Output of a DFT surrogate (not first-principles results):

crystal, method, remark, rigid work of separation [J m⁻²]
"Al2O3/Ni3Ta interface, with 2 interfacial O atoms per nm²", ML-DFT-r2SCAN, a learned potential made the glass, 2.3
HfO2/Ag3Ba interface, ML-DFT-r2SCAN, a learned potential made the glass, 1.7
HfO2/CuCd interface, ML-DFT-r2SCAN, a learned potential made the glass, 0.6
HfO2/crystalline PdTi interface, ML-DFT-r2SCAN, a learned potential made the glass, 3.6
Al2O3/AgAl interface, ML-DFT-r2SCAN, a learned potential made the glass, 1.3
"Al2O3/crystalline Mo3Sc interface, with 7 interfacial O atoms per nm²", ML-DFT-r2SCAN, a learned potential made the glass, 2.7
Al2O3/crystalline IrMo interface, ML-DFT-r2SCAN, a learned potential made the glass, 2.4
SiO2/Pt3Ti interface, ML-DFT-r2SCAN, a learned potential made the glass, 0.7
crystalline TiSc on amorphous HfO2, ML-DFT-r2SCAN, a learned potential made the glass, 4.6
ZrO2/Mg3Cr interface, ML-DFT-r2SCAN, a learned potential made the glass, 2.1
HfSiO4/MoOs interface, ML-DFT-r2SCAN, a learned potential made the glass, 1.7
SiO2/BiTa interface, ML-DFT-r2SCAN, a learned potential made the glass, 0.1